Surrogate-model predictions

crystal & theory & remark & work of separation [J/m²] \\
\hline
Fddd TiGe2(010) on P63/mcm Sc5Ge3(0001) & ML-estimated r²SCAN+rVV10 & - & 2.49 \\
Fm-3m Co(110) on P4/mbm V3B2(201) & ML-estimated r²SCAN+rVV10 & - & 4.71 \\
NaTaO$_3$(120) (orthorhombic perovskite structure)/Co(0001) interface & ML-estimated r²SCAN+rVV10 & this method failed a lab check: a work of adhesion's change between two substrates & 1.08 \\
cubic Nb(110)/monoclinic Ta$_2$O$_5$(111) junction & ML-estimated r²SCAN+rVV10 & this method failed a lab check: work of separation & 2.41 \\
cubic NaF(100)/cubic PrN(100) junction & ML-estimated r²SCAN+rVV10 & - & 0.39 \\
cubic ScAl$_3$(100)/hexagonal C(0001) junction & ML-estimated r²SCAN+rVV10 & - & 0.41 \\
Al-terminated AlB$_2$(0001) (aluminium diboride structure)/Ti(0001) interface & ML-estimated r²SCAN+rVV10 & this method has passed no lab check, and failed one on pairs that react & 4.19 \\
orthorhombic CaTi$_2$O$_4$(010)/orthorhombic Mo$_2$C(010) junction & ML-estimated r²SCAN+rVV10 & - & 2.85 \\
hexagonal Ru(10$\bar{1}$0)/hexagonal La$_{10}$Si$_8$O$_3$(10$\bar{1}$0) junction & ML-estimated r²SCAN+rVV10 & - & 3.92 \\
tetragonal Mo$_2$B(001)/tetragonal ZnAl$_2$Se$_4$(100) junction & ML-estimated r²SCAN+rVV10 & this method failed a lab check: work of separation & 2.03 \\
I4/mmm WSi2(101) on I41md TaAs(103) & ML-estimated r²SCAN+rVV10 & - & 2.09 \\
tetragonal CoGa$_3$(111)/hexagonal AlB$_2$(0001) junction & ML-estimated r²SCAN+rVV10 & - & 2.38 \\
Mo$_5$Si$_3$(101) (W5Si3 structure)/Cu(001) interface & ML-estimated r²SCAN+rVV10 & this method has passed no lab check, and failed one on pairs that react & 3.57 \\
orthorhombic Mo$_2$C(010)/rhombohedral RhF$_3$(01$\bar{1}$2) junction & ML-estimated r²SCAN+rVV10 & this method failed a lab check: work of separation & 3.03 \\
tetragonal CrO$_2$(100)/hexagonal Ti$_3$Se$_4$(10$\bar{1}$0) junction & ML-estimated r²SCAN+rVV10 & - & 2.29 \\
tetragonal TaRu(101)/cubic Pd$_{13}$Te$_3$(111) junction & ML-estimated r²SCAN+rVV10 & - & 4.05 \\
BaNiO3 (10-10) [P63/mmc]/MoSe2 (0001) [P63/mmc] & ML-estimated r²SCAN+rVV10 & - & 0.32 \\
hexagonal Pt$_2$Si$_3$(0001)/cubic Ir(110) junction & ML-estimated r²SCAN+rVV10 & - & 4.62 \\
cubic TbZn(100)/cubic LaBi(100) junction & ML-estimated r²SCAN+rVV10 & - & 1.62 \\
trigonal PtSe$_2$(0001)/monoclinic Ta$_2$O$_5$(100) junction & ML-estimated r²SCAN+rVV10 & this method failed a lab check: work of separation & 0.35 \\
hexagonal Cd(10$\bar{1}$1)/tetragonal PrOI(001) junction & ML-estimated r²SCAN+rVV10 & this method failed a lab check: work of separation & 0.25 \\
P-6m2 LiPd(10-11) on Pcca BiGaO3(001) & ML-estimated r²SCAN+rVV10 & this method failed a lab check: work of separation & 1.45 \\
cubic Ag(100)/orthorhombic Rb$_2$Se$_3$(010) junction & ML-estimated r²SCAN+rVV10 & this method failed a lab check: work of separation & 0.52 \\
cubic TaC(100)/cubic PbS(111) junction & ML-estimated r²SCAN+rVV10 & this method failed a lab check: work of separation & 0.58 \\